Estimates for ideal, clean interfaces

compound, theory, remark, work of separation W_sep [J/m2]
Hf(0001) on SrO-ended SrTiO3(001) (cubic perovskite structure), ML-estimated r2SCAN+rVV10, this method failed a lab check: a work of adhesion's change between two substrates, 1.5
Pnma PtSi (100) covered by I4/mmm In (110), ML-estimated r2SCAN+rVV10, -, 2.1
Fm-3m Cs2GeF6 (110) covered by C2/m CoGe (100), ML-estimated r2SCAN+rVV10, this method failed a lab check: work of separation, 0.4
R-3c TeO3 (11-20) covered by I4/mmm Y2BiO2 (101), ML-estimated r2SCAN+rVV10, this method failed a lab check: work of separation, 3.5
P-42_1c Pd4Se (100) covered by Fd-3m PrPt2 (100), ML-estimated r2SCAN+rVV10, -, 3.8
Fm-3m Co2FeAl (100) covered by Fm-3m ZrN (100), ML-estimated r2SCAN+rVV10, -, 2.8
R-3m CsICl2 (10-11) covered by Fd-3m LaMg2 (110), ML-estimated r2SCAN+rVV10, this method failed a lab check: work of separation, 2.4
Cu(111) on IrSi(011) (MnP structure), ML-estimated r2SCAN+rVV10, "this method has passed no lab check, and failed one on pairs that react", 3.2
P6_3mc ZnO (11-20) covered by Pnnm CrB4 (101), ML-estimated r2SCAN+rVV10, this method failed a lab check: work of separation, 2.4
Fm-3m MgS (100) covered by P-3m1 SiTe2 (01-11), ML-estimated r2SCAN+rVV10, this method failed a lab check: work of separation, 0.3
Fm-3m Rh (110) covered by P6_3/mmc ScTe (10-13), ML-estimated r2SCAN+rVV10, -, 3.8
CuPd(110) on YAlO3(010) (orthorhombic perovskite structure), ML-estimated r2SCAN+rVV10, this method failed a lab check: a work of adhesion's change between two substrates, 1.9
I4mm Pb2ZrTiO6 (110) [perovskite (100)] covered by P-6m2 WN (10-10), ML-estimated r2SCAN+rVV10, this method failed a lab check: work of separation, 1.6
P6_3/mmc Na3Sb (10-10) covered by P6/mmm La10Si8O3 (10-10), ML-estimated r2SCAN+rVV10, this method failed a lab check: work of separation, 0.9
Sr (111) bonded to tugarinovite-structured MoO2 (010), ML-estimated r2SCAN+rVV10, "this method has passed no lab check, and failed one on pairs that react", 2.5
Cmcm ZrSi2 (001) covered by Fm-3m NdS (100), ML-estimated r2SCAN+rVV10, -, 1.4
Fd-3m Bi2Ir2O7(100) on P4/nmm BaHI(001), ML-estimated r2SCAN+rVV10, this method failed a lab check: work of separation, 0.3
Im-3m K(100) on P63/mmc NiAs(10-11), ML-estimated r2SCAN+rVV10, -, 1.2
Pm-3m VTc(110) on Pm-3m FeNi3(110), ML-estimated r2SCAN+rVV10, -, 5.2
Pt(111) on Zr-ended Zr2SnC(0001) (211 MAX structure), ML-estimated r2SCAN+rVV10, "this method has passed no lab check, and failed one on pairs that react", 5.9
P-6m2 LiPd (10-11) covered by Pbcn V2C (110), ML-estimated r2SCAN+rVV10, -, 3.2
Pnma BiF3 (100) covered by Fm-3m PbS (100), ML-estimated r2SCAN+rVV10, -, 0.5
P-3m1 CaMg2As2 (0001) covered by Pnma GeSe (001), ML-estimated r2SCAN+rVV10, -, 0.4
I4/mmm Ca4P2O (001) covered by P4/nmm NdOBr (001), ML-estimated r2SCAN+rVV10, -, 0.3